Q: What does ML-r2SCAN+rVV10 give for a (001)-oriented Au2NaSb2 surface (C2/m, No. 12)?
A: The γ_surf is 0.51 J m⁻².

Task: estimate the ML-DFT-r2SCAN result for a (0001)-oriented TbSi2Ge2 surface (P-3m1, No. 164).
Answer: γ_surf 0.67 J m⁻²

Q: What does ML-DFT-r2SCAN give for Li2ZnNi4Ge2Pt (Pc)?
A: The predicted energy gap is 0.00 eV.

Task: estimate the ML-DFT-r2SCAN result for MgSb on amorphous HfSiO4 (remark: a learned potential made the glass; this method failed a lab check).
Answer: effective work function 3.81 eV

Q: What does ML-r2SCAN+rVV10 give for non-crystalline 94.2Al2O3-5.8TiO2 (mol%) (remark: a learned potential made the glass)?
A: The energy of formation from the elements is -3.22 eV atom⁻¹.

Task: estimate the ML-HSE06 + SOC result for an Al0.125Ga0.875As0.75Sb0.25/In0.5Al0.1875Ga0.3125As heterostructure, strained to GaAs (001) (remark: this method failed a lab check).
Answer: conduction band offset Ec(In0.5Al0.1875Ga0.3125As) − Ec(Al0.125Ga0.875As0.75Sb0.25) -0.34 eV

Task: estimate the ML-DFT-PBEsol result for a (110)-oriented AuPtMg4 surface (Pnnm, No. 58).
Answer: workfunction 3.63 eV

Task: estimate the ML-DFT-r2SCAN result for La2Ni2PtAu3O12 (P21/c).
Answer: B0 152 GPa

Q: What does ML-HSE06 + SOC give for an AlAs/Ge0.03125Si0.96875 heterostructure, strained to AlAs0.375P0.625 (001) (remark: this method failed a lab check)?
A: The valence band offset Ev(AlAs) − Ev(Si0.96875Ge0.03125) is -0.30 eV.

Task: estimate the ML-DFT-r2SCAN result for the (010) surface of Ra2LuRuO6 (P21/c) (from the bulk band edges).
Answer: E_vac − E_VBM 5.30 eV

Task: estimate the ML-r2SCAN with hybrid band edges result for amorphous P0.8N0.2O2.3 in contact with 1L MoS2 (remark: a learned potential made the glass; this method failed a lab check).
Answer: conduction band offset (barrier for electrons) 2.47 eV

Task: estimate the ML-r2SCAN+rVV10 result for Re4Xe3O10F14 (P-1, No. 2).
Answer: predicted energy gap 2.20 eV